Estimates, from a fitted model

# ML-estimated high-frequency dielectric constant; ML-estimated Debye temperature θ_D [K]; ML-estimated total thermal conductivity [W/mK]; ML-estimated band gap [eV]
Ag0.92Cu0.08Cd2AlTe4 | 7.2 170 1.08 1.61
Ge₀.₀₆N₁.₉₄ | 2.0 135 1.85 6.02
Cl₄Sn | 2.9 135 1.25 4.64
HfHN | 7.2 460 9.4 2.51
Ag₂B₅Cs₃O₁₂S₂ | 2.7 248 1.09 3.78
Bi₂Ge₂SeTe₄ | 33 171 0.55 0.39
GeO₄Ru | 7.8 603 12.3 1.19
CoEr₂S₄ | 6.6 279 1.88 1.56
Au₃Hg₂I₁₃ | 7.7 96.4 0.456 1.35
Pb₁.₈₃Mg₀.₆Nb₁.₄O₆.₃₉ | 5.6 337 1.16 3.49
Fe₂K₃O₉SeY | 3.4 379 2.39 2.28
O₄VZn₃ | 4.1 461 7.6 2.43
OS | 3.2 205 4.33 3.51
CeN₇P₃Rb₂ | 3.9 477 4.65 3.22
ZnTcCl6 | 3.9 198 1.22 2.02
C₁₂Cl₁₀O | 3.4 192 2.11 2.23